Q: What does ML-DD-RSH-CAM with spin-orbit coupling give for TeCd26O27 (space group F-43m)?
A: The estimated bandgap energy is 0.75 eV.

Q: What does ML-HSE06 give for rhombohedral ZnSn2Bi (space group R3m)?
A: The estimated bandgap energy is 0.00 eV.

Task: estimate the ML-HSE06 result for triclinic CaMnAl4Te8 (space group P-1).
Answer: estimated bandgap energy 2.38 eV

Task: estimate the ML-HSE06 result for triclinic PbNiScTe3 (space group P-1).
Answer: estimated bandgap energy 0.48 eV